Estimated by a model fitted to DFT

Q: What does ML-estimated r2SCAN+rVV10 give for P-6m2 MoC(10-10) on R-3m RbDyS2(0001) (remark: this method failed a lab check: work of separation)?
A: The ideal work of separation (W_sep) is 0.4 J m⁻².

Task: estimate the ML-estimated r2SCAN+rVV10 result for CoAl(110) on top of TaN-terminated ε-TaN-type TaN(0001) (remark: this method has passed no lab check, and failed one on pairs that react).
Answer: separation work 2.7 J m⁻²

Task: estimate the ML-estimated r2SCAN+rVV10 result for PtCoO2(0001)/Bi2O2S(110) (remark: this method failed a lab check: work of separation).
Answer: ideal work of separation (W_sep) 2.4 J m⁻²

Task: estimate the ML-estimated r2SCAN+rVV10 result for Sr4As2O(001)/LiOH(001).
Answer: ideal work of separation (W_sep) 0.8 J m⁻²

Task: estimate the ML-estimated r2SCAN+rVV10 result for P63/mmc Os(0001) on P63/mmc MoSe2(0001) (remark: this method failed a lab check: work of separation).
Answer: ideal work of separation (W_sep) 1.2 J m⁻²

Q: What does ML-estimated r2SCAN+rVV10 give for In(101)/Nb(100)?
A: The ideal work of separation (W_sep) is 2.9 J m⁻².

Task: estimate the ML-estimated r2SCAN+rVV10 result for P4/mmm Ca3BN3(110) on R-3m Ba3P2O8(0001).
Answer: ideal work of separation (W_sep) 0.6 J m⁻²

Task: estimate the ML-estimated r2SCAN+rVV10 result for P-421c Pd4S(001) on R-3c InF3(10-11) (remark: this method failed a lab check: work of separation).
Answer: ideal work of separation (W_sep) 1.3 J m⁻²

Q: What does ML-estimated r2SCAN+rVV10 give for Tm(10-10)/body-centered cubic W(110)?
A: The ideal work of separation (W_sep) is 3.5 J m⁻².

Task: estimate the ML-estimated r2SCAN+rVV10 result for W5Si3(101)/trigonal SiO2(01-11) (remark: this method failed a lab check: work of separation).
Answer: ideal work of separation (W_sep) 2.1 J m⁻²

Q: What does ML-estimated r2SCAN+rVV10 give for PdCu3(100)/DyH2(111)?
A: The ideal work of separation (W_sep) is 2.5 J m⁻².

Task: estimate the ML-estimated r2SCAN+rVV10 result for IrO2(110)/V5Si3(100).
Answer: ideal work of separation (W_sep) 5.7 J m⁻²